Estimated by a model fitted to DFT

We ran surrogate r²SCAN+rVV10 on HfMo2(111) grown on Bi2Te3(0001) (remark: this method failed a lab check: work of separation) and found that its W_sep is 2.22 J/m^2.
We ran surrogate r²SCAN+rVV10 on Im-3m Nb(110) on P4/nmm SnO(001) (remark: this method failed a lab check: work of separation) and found that its W_sep is 1.47 J/m^2.
We ran surrogate r²SCAN+rVV10 on YIr2(110) grown on c-BN(110) (remark: this method failed a lab check: work of separation) and found that its W_sep is 2.22 J/m^2.
When NbAu2(10-10) grown on BaO2(001) is calculated with surrogate r²SCAN+rVV10 (remark: this method failed a lab check: work of separation), the W_sep is 4.64 J/m^2.
When P63/mmc AuSn(10-10) on Cmcm CrB(010) is calculated with surrogate r²SCAN+rVV10, the W_sep is 2.66 J/m^2.
We ran surrogate r²SCAN+rVV10 on CoSn(10-10) grown on CrB4(100) and found that its W_sep is 3.53 J/m^2.
When Cu3TaSe4(100) grown on CsPbCl3(100) is calculated with surrogate r²SCAN+rVV10, the W_sep is 0.59 J/m^2.
We ran surrogate r²SCAN+rVV10 on Ti8Se3(001) grown on InF3(11-20) (remark: this method failed a lab check: work of separation) and found that its W_sep is 2.8 J/m^2.
When Rb2HgO2(001) grown on Ca2AsI(10-14) is calculated with surrogate r²SCAN+rVV10, the W_sep is 0.21 J/m^2.
We ran surrogate r²SCAN+rVV10 on PdHg(110) grown on TbMg(110) and found that its W_sep is 2.41 J/m^2.
When Nd2O3(0001) grown on InGaO3(0001) is calculated with surrogate r²SCAN+rVV10, the W_sep is 1.36 J/m^2.
We ran surrogate r²SCAN+rVV10 on Bi(01-12) grown on In(110) and found that its W_sep is 0.88 J/m^2.
We ran surrogate r²SCAN+rVV10 on Ni3Si(110) grown on Ca3GeO(121) (remark: this method failed a lab check: work of separation) and found that its W_sep is 2.62 J/m^2.
We ran surrogate r²SCAN+rVV10 on Nb6C5(11-1) grown on Ga(111) and found that its W_sep is 2.87 J/m^2.
We ran surrogate r²SCAN+rVV10 on I4/mmm Y2BiO2(001) on Fm-3m MgO(100) (remark: this method failed a lab check: work of separation) and found that its W_sep is 0.47 J/m^2.
We ran surrogate r²SCAN+rVV10 on ZnTe(110) grown on BaF2(110) and found that its W_sep is 0.57 J/m^2.
We ran surrogate r²SCAN+rVV10 on the interface between Hf(0001) and Sr-terminated SrHfO3(010) (remark: this method failed a lab check: a work of adhesion's change between two substrates) and found that its W_sep is 1.41 J/m^2.
When the interface between Ta(110) and CaMoO4(112) is calculated with surrogate r²SCAN+rVV10 (remark: this method failed a lab check: a work of adhesion's change between two substrates), the W_sep is 2.14 J/m^2.
When NiTe2(0001) grown on Cr(110) is calculated with surrogate r²SCAN+rVV10, the W_sep is 2.23 J/m^2.
When YFeO3(110) grown on NdAlO3(0001) is calculated with surrogate r²SCAN+rVV10, the W_sep is 3.15 J/m^2.
When RuB2(100) grown on HfB2(0001) is calculated with surrogate r²SCAN+rVV10, the W_sep is 5.16 J/m^2.
When Au(111) grown on V2AlC(0001) is calculated with surrogate r²SCAN+rVV10, the W_sep is 4.35 J/m^2.
We ran surrogate r²SCAN+rVV10 on Cu3Ge(001) grown on NdSe(100) and found that its W_sep is 1.61 J/m^2.
We ran surrogate r²SCAN+rVV10 on CoSi2(111) grown on CaCd2P2(0001) (remark: this method failed a lab check: work of separation) and found that its W_sep is 0.98 J/m^2.